Surrogate-model predictions

- Im-3m Cs(110) on Im-3m Na(100): surrogate r2SCAN+rVV10 W_sep 0.24 J m-2
- rhombohedral KDyS2(10-14)/tetragonal InGaAs2(001) [zincblende (100)] stack: surrogate r2SCAN+rVV10 W_sep 0.75 J m-2
- cubic Cu3Au(100)/orthorhombic Ba2ZnBi2(010) stack: surrogate r2SCAN+rVV10 (remark: this method failed a lab check: work of separation) W_sep 1.41 J m-2
- orthorhombic PdGe(011)/rhombohedral Sb(0001) stack: surrogate r2SCAN+rVV10 W_sep 0.77 J m-2
- bcc Mo(110)/hexagonal Tb(10-11) stack: surrogate r2SCAN+rVV10 W_sep 3.23 J m-2
- L12 ScRh3(111)/CsCl-type NdCd(110) stack: surrogate r2SCAN+rVV10 W_sep 3.23 J m-2
- fcc Cu(100)/hexagonal FeSn(0001) stack: surrogate r2SCAN+rVV10 W_sep 3.14 J m-2
- Fm-3m Rb2S(110) on Fm-3m BaS(100): surrogate r2SCAN+rVV10 W_sep 0.4 J m-2
- Mo2B(101)–Sb(0001) interface: surrogate r2SCAN+rVV10 (remark: this method has passed no lab check, and failed one on pairs that react) W_sep 2.33 J m-2
- trigonal CaO2H2(0001)/zircon-type TbVO4(100) stack: surrogate r2SCAN+rVV10 W_sep 0.62 J m-2
- trigonal CaMg2N2(0001)/tetragonal CdAs2(100) stack: surrogate r2SCAN+rVV10 W_sep 0.83 J m-2
- I-42m Cu2HgSiTe4(001) on I4/mmm Ba2SnO4(001): surrogate r2SCAN+rVV10 W_sep 0.76 J m-2
- fluorite-type PrH2(110)/β-ZrMo2O8(001) stack: surrogate r2SCAN+rVV10 (remark: this method failed a lab check: work of separation) W_sep 1.89 J m-2
- trigonal NiTe2(0001)/cubic Si(110) stack: surrogate r2SCAN+rVV10 (remark: this method failed a lab check: work of separation) W_sep 1.09 J m-2
- bcc W(110)/rhombohedral CaPdF6(01-12) stack: surrogate r2SCAN+rVV10 (remark: this method failed a lab check: work of separation) W_sep 3.6 J m-2
- marcasite-type NiSb2(101)/trigonal IrGe4(10-11) stack: surrogate r2SCAN+rVV10 W_sep 1.46 J m-2
- WC-type MoP(10-11)/cubic TaIr3(100) stack: surrogate r2SCAN+rVV10 W_sep 4.81 J m-2
- hexagonal C(0001)/rhombohedral RbSmO2(10-14) stack: surrogate r2SCAN+rVV10 (remark: this method failed a lab check: work of separation) W_sep 0.31 J m-2
- Fd-3m LaMg2(111) on P-3m1 Hf2N2S(0001): surrogate r2SCAN+rVV10 (remark: this method failed a lab check: work of separation) W_sep 1.99 J m-2
- Pm-3m ScAl3(111) on Pm-3m FeNi3(111): surrogate r2SCAN+rVV10 W_sep 3.8 J m-2
- monoclinic LaTaO4(100)/trirutile MgSb2O6(001) stack: surrogate r2SCAN+rVV10 W_sep 1.46 J m-2
- cubic Li2S(110)/monoclinic LaTaO4(100) stack: surrogate r2SCAN+rVV10 W_sep 1.31 J m-2
- orthorhombic Pt3Ge2(001)/rhombohedral RbNdS2(0001) stack: surrogate r2SCAN+rVV10 (remark: this method failed a lab check: work of separation) W_sep 0.44 J m-2
- cubic CoGa(110)/bcc K(110) stack: surrogate r2SCAN+rVV10 W_sep 1.13 J m-2